At the ML-DFT (r2SCAN) level, V2BiInO8 in I-4m2, tetragonal shows a F_vib including zero-point energy at 298 K of 35 meV atom⁻¹.
According to ML-r2SCAN+rVV10, Cd6MgS7 in Cmc21, orthorhombic has a F_vib including zero-point energy at 298 K of -23 meV atom⁻¹.
At the ML-DFT (r2SCAN) level, AuBa4LiO6 in Cmcm, orthorhombic shows a F_vib including zero-point energy at 298 K of 0 meV atom⁻¹.
At the ML-DFT (r2SCAN) level, BeCuO2 in Cmme, orthorhombic shows a F_vib including zero-point energy at 298 K of 68 meV atom⁻¹.
According to ML-DFT (r2SCAN), GaCu in P6/mmm, hexagonal has a F_vib including zero-point energy at 298 K of -29 meV atom⁻¹.
At the ML-r2SCAN+rVV10 level, Tl2SnSeS in Cmm2 shows a F_vib including zero-point energy at 298 K of -77 meV atom⁻¹.
According to ML-DFT (r2SCAN), CrSiP3O11 in R-3c, rhombohedral has a F_vib including zero-point energy at 298 K of 85 meV atom⁻¹.
According to ML-r2SCAN+U+rVV10, CrF3 in C2/m, monoclinic has a F_vib including zero-point energy at 298 K of 37 meV atom⁻¹.
At the ML-r2SCAN+rVV10 level, Mg3SnSe4 in Pmn21 shows a F_vib including zero-point energy at 298 K of -31 meV atom⁻¹.
According to ML-DFT (r2SCAN), Po17Se15 in Pm-3m, cubic has a F_vib including zero-point energy at 298 K of -74 meV atom⁻¹.
According to ML-DFT (r2SCAN), CuAgF6 in R-3 has a F_vib including zero-point energy at 298 K of 18 meV atom⁻¹.
At the ML-r2SCAN+U level, Gd2NiTeO6 in Fm-3m shows a F_vib including zero-point energy at 298 K of 20 meV atom⁻¹.
At the ML-DFT (r2SCAN) level, Au9Pd6Ga3Rb2 in C2, monoclinic shows a F_vib including zero-point energy at 298 K of -63 meV atom⁻¹.
At the ML-DFT (r2SCAN) level, Zn6Ge4BiO3 in Cm shows a F_vib including zero-point energy at 298 K of -18 meV atom⁻¹.
At the ML-DFT (r2SCAN) level, Ti4SiC3 in P63/mmc, hexagonal shows a F_vib including zero-point energy at 298 K of 57 meV atom⁻¹.
According to ML-DFT (r2SCAN), RuCu2F6 in Pnnm, orthorhombic has a F_vib including zero-point energy at 298 K of 7 meV atom⁻¹.
According to ML-DFT (r2SCAN), In3AlSr2Si2O12 in P-1, triclinic has a F_vib including zero-point energy at 298 K of 47 meV atom⁻¹.
At the ML-r2SCAN+U level, GaFeCa3O6 in R-3c, rhombohedral shows a F_vib including zero-point energy at 298 K of 32 meV atom⁻¹.
According to ML-DFT (r2SCAN), NpHg2O4 in C2/c, monoclinic has a F_vib including zero-point energy at 298 K of -5 meV atom⁻¹.
At the ML-DFT (r2SCAN) level, HfGeO4 in Cmmm, orthorhombic shows a F_vib including zero-point energy at 298 K of 50 meV atom⁻¹.
According to ML-r2SCAN+rVV10, CsKH6PtO6 in R-3m, rhombohedral has a F_vib including zero-point energy at 298 K of 133 meV atom⁻¹.
According to ML-DFT (r2SCAN), Cu7Si in Fm-3m, cubic has a F_vib including zero-point energy at 298 K of -15 meV atom⁻¹.
According to ML-DFT (r2SCAN), YPt5 in P6/mmm has a F_vib including zero-point energy at 298 K of -53 meV atom⁻¹.
At the ML-DFT (r2SCAN) level, Mg3V in Pm-3m, cubic shows a F_vib including zero-point energy at 298 K of -3 meV atom⁻¹.